Properties predicted by machine learning for materials that may not exist (not simulated directly).

| crystal | theory | remark | result |
|---|---|---|---|
| junction between AlGaAs (31.25% Al) and AlP on AlAs(001) | ML-HSE06+SOC | this method failed a lab check | conduction band discontinuity ΔE_c (positive if higher in AlP) -0.5 eV |
| junction between AlGaSb (56.25% Al) and In0.625Al0.375As0.8125Sb0.1875 on InP(001) | ML-HSE06+SOC | this method failed a lab check | conduction band discontinuity ΔE_c (positive if higher in In0.625Al0.375As0.8125Sb0.1875) -0.6 eV |
| junction between In0.3125Al0.1875Ga0.5As0.3125P0.6875 and SiGe (3.125% Ge) on GaAs(001) | ML-HSE06+SOC | this method failed a lab check | conduction band discontinuity ΔE_c (positive if higher in Si0.96875Ge0.03125) -0.8 eV |
| junction between In0.375Al0.625As0.625P0.375 and In0.625Al0.25Ga0.125P on AlAs0.5625P0.4375(001) | ML-HSE06+SOC | this method failed a lab check | conduction band discontinuity ΔE_c (positive if higher in In0.625Al0.25Ga0.125P) 0.1 eV |
| junction between Al0.4375Ga0.5625P0.6875Sb0.3125 and In0.4375Al0.5625As0.25P0.75 on AlP(001) | ML-HSE06+SOC | this method failed a lab check | conduction band discontinuity ΔE_c (positive if higher in In0.4375Al0.5625As0.25P0.75) -0.1 eV |
| AlAs0.3125P0.6875/Hg0.5625Zn0.4375S on Al0.25Ga0.75As(110) | ML-HSE06+SOC | this method failed a lab check | conduction band discontinuity ΔE_c (positive if higher in Hg0.5625Zn0.4375S) -0.9 eV |
| Ge/GaAs0.75Sb0.25 on AlAs(110) | ML-HSE06+SOC | this method failed a lab check | conduction band discontinuity ΔE_c (positive if higher in GaAs0.75Sb0.25) 0.1 eV |
| junction between InGaAs (87.5% In) and In0.8125Ga0.1875As0.375P0.625 on InP(110) | ML-HSE06+SOC | this method failed a lab check | conduction band discontinuity ΔE_c (positive if higher in In0.8125Ga0.1875As0.375P0.625) 0.2 eV |
| Al0.4375Ga0.5625As/Al0.6875Ga0.3125As0.6875P0.3125 on Si0.5Ge0.5(110) | ML-HSE06+SOC | this method failed a lab check | conduction band discontinuity ΔE_c (positive if higher in Al0.6875Ga0.3125As0.6875P0.3125) -0.2 eV |
| junction between GaAsSb (12.5% Sb) and InGaAs (68.75% In) on Hg0.3125Mg0.6875S(001) | ML-HSE06+SOC | this method failed a lab check | conduction band discontinuity ΔE_c (positive if higher in In0.6875Ga0.3125As) -0.4 eV |
| junction between InGaP (50% In) and Al0.5625Ga0.4375As0.8125P0.1875 on GaSb(001) | ML-HSE06+SOC | this method failed a lab check | conduction band discontinuity ΔE_c (positive if higher in Al0.5625Ga0.4375As0.8125P0.1875) 0.2 eV |
| In0.625Ga0.375As0.0625P0.9375/Al0.75Ga0.25P on GaAs(001) | ML-HSE06+SOC | this method failed a lab check | conduction band discontinuity ΔE_c (positive if higher in Al0.75Ga0.25P) -0.2 eV |
| In0.6875Ga0.3125As/In0.8125Al0.1875P on In0.625Al0.375P(110) | ML-HSE06+SOC | this method failed a lab check | conduction band discontinuity ΔE_c (positive if higher in In0.8125Al0.1875P) 0.6 eV |
| junction between In0.375Ga0.625As0.375P0.625 and Si0.59375Ge0.3125Sn0.09375 on AlAs0.8125Sb0.1875(110) | ML-HSE06+SOC | this method failed a lab check | conduction band discontinuity ΔE_c (positive if higher in Si0.59375Ge0.3125Sn0.09375) -0.1 eV |
| CdSe/CdTe on ZnTe(110) | ML-HSE06+SOC | this method failed a lab check | conduction band discontinuity ΔE_c (positive if higher in CdTe) 0.8 eV |
| junction between Al0.125Ga0.875P0.625Sb0.375 and In0.1875Al0.3125Ga0.5As on In0.3125Ga0.6875As(001) | ML-HSE06+SOC | this method failed a lab check | conduction band discontinuity ΔE_c (positive if higher in In0.1875Al0.3125Ga0.5As) -0.2 eV |